According to ML-r²SCAN, As₂SiV₄ (space group I4/mcm) has a K0 of 121 GPa.